Estimated by a model fitted to DFT

Crystal	Method	Work of separation [J/m²]
cubic ThGe(100)/hexagonal Mg(10-10)	surrogate r2SCAN+rVV10	1.45
hexagonal Pd2Si(10-10)/monoclinic Ir4Si5(100)	surrogate r2SCAN+rVV10	3.53